## YRhIrSn [#119]
ML-r2SCAN meta-GGA results
elastic modulus c66: 105 GPa

## CaGaF5 [#19]
ML-r2SCAN meta-GGA results
elastic modulus c66: 34 GPa

## CaMnO2Cl [#12]
ML-r2SCAN+U results
elastic modulus c66: 32 GPa

## MoNiV2 [#63]
ML-r2SCAN meta-GGA results
elastic modulus c66: 80 GPa

## Ba2AlInIr7Pd9 [#8]
ML-r2SCAN meta-GGA results
elastic modulus c66: 52 GPa

## Li2Sb6WO19 [#11]
ML-r2SCAN meta-GGA results
elastic modulus c66: 96 GPa

## SmMg4IrSe5S2 [Pnma]
ML-r2SCAN meta-GGA results
elastic modulus c66: 40 GPa

## NiCu3Zn4 [#123]
ML-r2SCAN meta-GGA results
elastic modulus c66: 66 GPa

## Zr3Sc5In4Pd2 [P4/mmm]
ML-r2SCAN meta-GGA results
elastic modulus c66: 57 GPa

## NbMg6Te [#123]
ML-r2SCAN meta-GGA results
elastic modulus c66: 44 GPa

## Ni2HfO4 [#62]
ML-r2SCAN+U results
elastic modulus c66: 69 GPa

## Fe4AlIr3 [#139]
ML-r2SCAN meta-GGA results
elastic modulus c66: 92 GPa

## Y6Rh5Cu [#65]
ML-r2SCAN meta-GGA results
elastic modulus c66: 32 GPa

## Co6GaBi [P4/mmm]
ML-r2SCAN meta-GGA results
elastic modulus c66: 54 GPa

## Zn2In3Al [P-4m2]
ML-r2SCAN meta-GGA results
elastic modulus c66: 22 GPa

## HgZnS2 [#33]
ML-r2SCAN meta-GGA results
elastic modulus c66: 22 GPa